# ML estimates for possibly hypothetical materials (not first-principles results)

We ran ML-r2SCAN+rVV10 on intermetallic CdSn2Fe2 (R-3m, rhombohedral) and found that its predicted E_gap is 0.00 eV.
When the SrHfxSn1−xO3 (x = 0.25)/YxBi1−xScO3 (x = 0.5) interface grown on K0.5Ag0.5SbO3(001) is calculated with an ML model of a dielectric-dependent hybrid+SOC (remark: this method failed a lab check), the valence band step from Y0.5Bi0.5ScO3 to SrHf0.25Sn0.75O3 is -1.67 eV.